Output of a DFT surrogate for possibly hypothetical materials:

crystal, space group, case, functional, result
Sr24V15O60(PO4), "R3m, no. 160", "(11-20) surface, from the bulk band edges", ML-r²SCAN, EA 2.3 eV
KCeP2S6, "Fdd2, no. 43", -, ML-r²SCAN, frequency of the strongest IR mode 553 cm-1
La6SeO12, R-3, -, ML-r²SCAN, phonon free energy F_ph(50 K) 54 meV per atom
SrBiNbO6, "P212121, no. 19", -, ML-r²SCAN shifted to the HSE06 gap, zero-frequency electronic refractive index 2.1
TaAl3Pb2O9, "Fm-3m, no. 225", T = 300 K, ML-r²SCAN, 50% quantile of the κ_L-weighted phonon frequency distribution 73 cm-1
TbAl2GeC, "Cmcm, no. 63", -, ML-r²SCAN, C33 202 GPa
Er8Al3Sn4Ir2Pt2, "P3m1, no. 156", -, ML-r²SCAN, bulk modulus −V(∂P/∂V) 96 GPa
SnMnF5, C2/c, -, ML-r²SCAN+U, energy offset ΔE to the next same-spin valence band 0.30 eV
PdSnSe4, "P2/m, no. 10", -, ML-r²SCAN+rVV10, C12 34 GPa
Gd4V3O4Se5, "R-3m, no. 166", -, ML-r²SCAN, cohesion energy 5.8 eV/atom
Na2Ce(PS4)2, "I41/amd, no. 141", -, ML-r²SCAN, C12 16 GPa
HClO3, P212121, -, ML-r²SCAN+rVV10 and r²SCAN, longitudinal d_max 2 pC/N
Na2Pt3O4, "Immm, no. 71", T = 300 K, ML-r²SCAN, phononic thermal diffusivity 9 mm²/s
Ca3Zn3Al, "C2/m, no. 12", -, ML-r²SCAN, "ω_p,max 4.4 eV"
La11Sc3Zn15GaPt4, Cmmm, -, ML-r²SCAN, ρ_0 × λ 25 ×10⁻¹⁶ Ω m²
Ba2ZrON2, "P4/nmm, no. 129", -, ML-r²SCAN, C33 133 GPa